Estimated by a model fitted to DFT

Crystal	Space group	System	Method	Remark	0/-2 charge-state transition energy above the VBM [eV]
HfO2	Pca21	Ti on Hf's site next to interstitial H	ML-estimated HSE06	shallow levels aren't counted	4.29